# Approximate values from a learned model for possibly hypothetical materials

| crystal | space group | case | method | remark | result |
|---|---|---|---|---|---|
| SrCl2 | P-62m | - | ML-r²SCAN+rVV10 | - | conduction-band effective mass 0.55 m_0 |
| Cu₆ZnSn | Fm-3m | - | ML-r2SCAN | - | estimated band gap Eg 0.00 eV |
| Ti₇SeO₁₆ | Ibca | - | ML-r2SCAN | - | static relative permittivity 82 |
| CoAs (cobalt arsenide) | F-43m | - | ML-r2SCAN | without LO-TO splitting | highest phonon wavenumber at q = 0 (without LO–TO splitting) 279 cm⁻¹ |
| interface between Mg₀.₆Lu₀.₄O₁.₀₃N₀.₁₁ and 1L WSe₂ | - | - | ML-r²SCAN with hybrid band edges | a learned potential made the glass; this method failed a lab check | ΔEc (Mg₀.₆Lu₀.₄O₁.₀₃N₀.₁₁ relative to WSe₂) 2.33 eV |
| melt-quenched amorphous Ta₂₅As₃₁Se₄₄ (at.%) | - | - | ML-r2SCAN | a learned potential made the glass | static dielectric constant 15.8 |
| melt-quenched amorphous Si₀.₆₃Mg₀.₃₁Y₀.₀₆O₁.₃₃N₀.₂₂ | - | - | ML-r2SCAN | a learned potential made the glass | energy of formation (E_form) -2.68 eV per atom |
| AlGe₂P₅ | P6₃mc | Mg substitutional on Al | ML-HSE06 | further charges may be stable | E(0/−1) - E_VBM 0.07 eV |